We used a machine-learned model to estimate what the named method would give for every value below; these are not calculations or measurements. Some random noise has been added.

Our ML-estimated HSE06 estimate of the neutral binding energy (referenced to the two isolated neutral defects, positive if pairing is favoured) for Cl occupying one Si site next to Mn on the Si sublattice in Si (Fd-3m) is about 2.15 eV.
The ML-estimated HSE06 data give the association energy (energy released on pairing, with all species neutral) for one Ca atom in place of a host Ge atom adjacent to an extra Mn atom between lattice sites in SiGe as about 2.4 eV.
In the case of the first-neighbour pair formed by a single N interstitial and Pd occupying one Zr site in HfZrO4, the neutral-pair binding energy from ML-estimated HSE06 is 2.2 eV.
Here the pair binding energy for the Pt interstitial and Br on the P sublattice on neighbouring sites in zinc-blende GaP (remark: all defects neutral) is given by ML-estimated HSE06 as 0.93 eV.
For As occupying one Si site at the SiGe(110) face beneath a layer of V3Si (A15) (remark: an idealized interface), we find the ML-estimated r2SCAN energy of segregation (dopant at the optimal interface site minus dopant in the semiconductor) to be -1.40 eV.
The defect-pair binding energy obtained with ML-estimated HSE06 for the 1NN complex of a single Co interstitial with the Pd-on-In substitution in bixbyite In2O3 (remark: all defects neutral) is about 1.2 eV.
ML-estimated r2SCAN predicts the relaxed work of separation for the Pb(001)/YF3(001) (β-YF3 structure) interface after the addition of 7.7e14 atoms/cm² of O (remark: not checked against measurements) to be 0.80 J/m2.
At the ML-estimated r2SCAN level, the relaxed separation work for the Cu(111)/rock salt-type HfN(001) boundary decorated with Zr at 3.9 atoms per nm² (remark: not checked against measurements) is 2.4 J/m2.
